Learned estimates of DFT results for possibly hypothetical materials (not simulated directly):

[ML-r2SCAN+rVV10] monoclinic Mg2RuS4 [C2/m], (100)-oriented surface: surface energy γ = 0.6 J/m²
[ML-r2SCAN] monoclinic LiFeO2 [C2/m], (001)-oriented surface: surface energy γ = 0.8 J/m²
[ML-r2SCAN] trigonal Pt2Cd2Mg [P-3m1], (0001)-oriented surface: surface energy γ = 0.9 J/m²
[ML-r2SCAN] rhombohedral Nb3Fe8Ga [R3m], (0001)-oriented surface: surface energy γ = 2.2 J/m²
[ML-r2SCAN] monoclinic BaIrO4 [C2/c], (010)-oriented surface: surface energy γ = 0.4 J/m²
[ML-r2SCAN+rVV10] orthorhombic Ca3PN [Pnma], (112)-oriented surface: surface energy γ = 1.1 J/m²
[ML-r2SCAN] triclinic V7SbO20 [P1], (10-2)-oriented surface: surface energy γ = 0.5 J/m²
[ML-r2SCAN] Ca2ZnN2 [I4/mmm], (101) surface: surface energy γ = 1.2 J/m²
[ML-r2SCAN] rhombohedral HfZn [R-3m], (0001)-oriented surface: surface energy γ = 1.8 J/m²
[ML-r2SCAN+U] orthorhombic BaNd2CuO5 [Immm], (100)-oriented surface: surface energy γ = 1.2 J/m²
[ML-r2SCAN+D4] Sc3NS3 [Pnma], (101) surface: surface energy γ = 0.8 J/m²
[ML-r2SCAN] hexagonal HfPtAl [P-62m], (11-20)-oriented surface: surface energy γ = 2.1 J/m²
[ML-r2SCAN+rVV10] monoclinic SrTeO4 [P21/c], (010)-oriented surface: surface energy γ = 0.8 J/m²
[ML-r2SCAN] Zr3Cu4Si2 [P-62m], (11-21) surface: surface energy γ = 2.0 J/m²
[ML-r2SCAN+U] rhombohedral Sc3VO6 [R-3], (21-34)-oriented surface: surface energy γ = 1.5 J/m²
[ML-r2SCAN] orthorhombic Zr2Ta4Ti2N11 [Pnma], (102)-oriented surface: surface energy γ = 1.8 J/m²